ML-HSE06 + spin-orbit coupling predicts that the AlAsSb (Sb content 18.75%)/ZnSSe (Se content 75%) heterojunction, (001) orientation, at the in-plane lattice constant of GaAs (remark: this method failed a lab check) has a hole barrier from the first layer into the second of 0.97 eV.
ML-HSE06 + spin-orbit coupling predicts that the InAlAs (In content 93.75%)/In0.4375Al0.5625P0.625Sb0.375 heterojunction, (001) orientation, at the in-plane lattice constant of InP (remark: this method failed a lab check) has a hole barrier from the first layer into the second of 0.08 eV.
ML-HSE06 + spin-orbit coupling gives the Al0.25Ga0.75As0.5P0.5/SiGe (Ge content 87.5%) heterojunction, (110) orientation, at the in-plane lattice constant of Ge (remark: this method failed a lab check) a hole barrier from the first layer into the second of -0.85 eV.
ML-HSE06 + spin-orbit coupling predicts that the SiGe (Ge content 15.625%)/Sn heterojunction, (001) orientation, at the in-plane lattice constant of Si (remark: this method failed a lab check) has a hole barrier from the first layer into the second of -0.97 eV.
ML-HSE06 + spin-orbit coupling predicts that In0.25Ga0.75As0.375P0.625/Si0.5625Ge0.4375 on GaAs(001) (remark: this method failed a lab check) has a hole barrier from the first layer into the second of -0.37 eV.
ML-HSE06 + spin-orbit coupling gives the GaAs/Al0.875Ga0.125P0.6875Sb0.3125 heterojunction, (001) orientation, at the in-plane lattice constant of InP (remark: this method failed a lab check) a hole barrier from the first layer into the second of 0.27 eV.
ML-HSE06 + spin-orbit coupling predicts that Si0.5625Ge0.4375/Si0.46875Ge0.53125 on Si0.5Ge0.5(110) (remark: this method failed a lab check) has a hole barrier from the first layer into the second of -0.08 eV.
ML-HSE06 + spin-orbit coupling predicts that the GaAsSb (Sb content 68.75%)/InAsP (P content 81.25%) heterojunction, (001) orientation, at the in-plane lattice constant of InP (remark: this method failed a lab check) has a hole barrier from the first layer into the second of 0.88 eV.
ML-HSE06 + spin-orbit coupling gives the In0.1875Al0.0625Ga0.75Sb/In0.375Ga0.625As0.25Sb0.75 heterojunction, (001) orientation, at the in-plane lattice constant of InAs0.875Sb0.125 (remark: this method failed a lab check) a hole barrier from the first layer into the second of 0.09 eV.
ML-HSE06 + spin-orbit coupling predicts that the InGaAs (In content 31.25%)/AlAsP (P content 18.75%) heterojunction, (001) orientation, at the in-plane lattice constant of GaAs (remark: this method failed a lab check) has a hole barrier from the first layer into the second of 0.78 eV.
ML-HSE06 + spin-orbit coupling predicts that the CdSTe (Te content 75%)/Hg0.25Zn0.0625Cd0.6875Te heterojunction, (001) orientation, at the in-plane lattice constant of CdTe (remark: this method failed a lab check) has a hole barrier from the first layer into the second of -0.19 eV.
ML-HSE06 + spin-orbit coupling predicts that the InGaAs (In content 37.5%)/GaAsSb (Sb content 43.75%) heterojunction, (001) orientation, at the in-plane lattice constant of AlAs0.3125P0.6875 (remark: this method failed a lab check) has a hole barrier from the first layer into the second of -0.46 eV.